Estimated by a model fitted to DFT

With ML-estimated r²SCAN+rVV10, we obtain for Im-3m Cs(110) on Pnma SrCaSi(100) (remark: this method failed a lab check: work of separation) an ideal work of separation (W_sep) of 0.33 J m-2.
With ML-estimated r²SCAN+rVV10, we obtain for the cubic HfMo₂ (111)/orthorhombic BaI₂ (001) interface (remark: this method failed a lab check: work of separation) an ideal work of separation (W_sep) of 1.19 J m-2.